| Compound | Space group | Method | Remark | Result |
|---|---|---|---|---|
| Si in Ni at 650 K | - | ML-r²SCAN | - | free energy change per solute atom on segregation from the bulk to grain boundaries -0.40 eV |
| O in hcp Co at 900 K | - | ML-r²SCAN | - | free energy change per solute atom on segregation from the bulk to grain boundaries -0.84 eV |
| La3ScMo2O12 | C2/c | ML-r²SCAN+U and HSE06 | - | static dielectric constant 17.5 |
| Ca4P2O(001) covered by LaZn(111) | - | ML-r²SCAN+rVV10 with HSE06 band edges | this method failed a lab check | φ_Bn 0.32 eV |